The following values are all machine-learning estimates of the named functional's results, rather than calculations or measurements. Some random noise has been added.

As for the dopant-decorated vacancy SZn3V in Si, the total binding energy (fully separated minus clustered, neutral charge states throughout) with ML-estimated DFT-HSE06 comes out at 8.0 eV.
Modelling a vacancy with one Ge on neighbouring lattice sites in silicon (Si) after capturing one oxygen atom in an interstitial position with ML-estimated DFT-HSE06, one finds that the interstitial trapping energy (energy before capture minus energy after, neutral charge states throughout) is about 2.4 eV.
With the ML-estimated DFT-HSE06 functional, the E_bind (isolated defects minus complex) for neutral defects for S on Si's site next to interstitial B in diamond cubic Si (Fd-3m) works out to about 2.8 eV.
With the ML-estimated DFT-HSE06 functional, the binding energy (positive if they attract) (between neutral defects) for the B–Co complex (B(Si)–Co(Ge)) in zinc-blende GeSi (F-43m, no. 216, long-range-ordered alloy) works out to 0.0 eV.
When the Li interstitial paired with a vanadium-on-Si substitution in zinc blende Si₀.₅Ge₀.₅ (compositionally ordered alloy) is treated with ML-estimated DFT-HSE06, the complex binding energy (neutral pair from neutral constituents, energy released on pairing) is about 1.0 eV.
Note that the ML-estimated DFT-HSE06 association energy for neutral defects (isolated defects minus complex) for a Mo interstitial next to substitutional Li in diamond-cubic Ge is 1.9 eV.
If you need the binding energy (positive if they attract) (between neutral defects) for the beryllium–cadmium complex (Be(Ge)–Cd(Ge)) in zinc-blende SiGe (long-range-ordered alloy), ML-estimated DFT-HSE06 gives 1.2 eV.
We consider the complex formed by ruthenium on a lattice site and the gold interstitial in silicon-I, for which the ML-estimated DFT-HSE06 association energy (neutral pair from neutral constituents, energy released on pairing) is 1.9 eV.
Next is an Y substitutional next to B at an interstitial site in diamond cubic Si, where ML-estimated DFT-HSE06 puts the binding energy of the complex (neutral pair from neutral constituents, energy cost of separating the pair) at 3.9 eV.
For the binding energy (positive if they attract) (between neutral defects) of Ge-site Mg neighboring interstitial Zn in zinc blende Si0.5Ge0.5 (alloy in an ordered configuration), ML-estimated DFT-HSE06 yields 2.30 eV.
We report the ML-estimated DFT-HSE06 cumulative binding energy for a cluster of four Be substituted next to a vacancy in silicon (Si) (remark: all defects neutral) as about 5.7 eV.
